Estimated by a model fitted to DFT

ML-predicted r²SCAN+rVV10 gives NiAl(110) (Pm-3m)/HfSi2(021) (Cmcm) a separation work of 2.69 J/m2.